Estimated by a model fitted to DFT

1. 3C-SiC [F-43m], Ge on Si's site next to interstitial vanadium (V, which isn't a vacancy): ML-predicted HSE06 (remark: shallow levels aren't counted) (+1/0) donor level above the valence band 2.01 eV
2. ferroelectric orthorhombic HfO2, W_Hf-V_Hf complex: estimated HSE06 (remark: shallow levels aren't counted) -2/-3 ionization level above the VBM 3.92 eV
3. wurtzite GaN [P63mc], nearest-neighbour pair of Ni on the Ga sublattice and one Fe atom in place of a host Ga atom: ML-estimated HSE06 (remark: shallow levels aren't counted) energy of the 0/-1 transition above the valence band top 1.14 eV